Surrogate-model predictions for materials that may not exist (not calculations)

## rhombohedral BiCsO2 [R-3m, no. 166]
ML-r²SCAN results
electron effective mass m*: 0.49 m0

## triclinic NbZnLaBaO6 [P1, no. 1]
ML-r²SCAN results
electron effective mass m*: 3.1 m0

## tetragonal Ti6Pb5GeO18 [P4mm, no. 99]
ML-r2SCAN+rVV10 results
electron effective mass m*: 1.45 m0

## Na6Ge2Se7 [C2/c]
ML-r2SCAN+rVV10 results
electron effective mass m*: 0.45 m0

## Mn3VBr8 [R-3m]
ML-r2SCAN+U+rVV10 results
electron effective mass m*: 2.24 m0

## Ba2ScSbO6 [P21/c]
ML-r²SCAN results
electron effective mass m*: 0.65 m0

## Pb2PdI6 [P21/c]
ML-r2SCAN+rVV10 results
electron effective mass m*: 1.74 m0

## orthorhombic Sr3GeO4 [Pmn21, no. 31]
ML-r²SCAN results
electron effective mass m*: 1.07 m0